Machine-learning estimates, not calculations

| Crystal | Method | Remark | Work of separation [J m⁻²] |
|---|---|---|---|
| P63/mmc V2AlC(0001) on P-3m1 MgBe2N2(10-11) | surrogate r2SCAN+rVV10 | this method failed a lab check: work of separation | 1.7 |
| P-3c1 Mg4Nb2O9(0001) on R-3c Ga2O3(0001) | surrogate r2SCAN+rVV10 | - | 2.6 |